Surrogate-model predictions

| Compound | Case | Method | Remark | Result |
|---|---|---|---|---|
| cubic yttrium oxide | Ba_{Y}-Fe_{Y} | ML-estimated HSE06 hybrid DFT | shallow levels aren't counted | (-/0) acceptor level above the valence band 1.34 eV |
| 4H-silicon carbide | Sr_{Si}-Cuᵢ | ML-estimated HSE06 hybrid DFT | shallow levels aren't counted | (0/+) donor level below the conduction band 2.35 eV |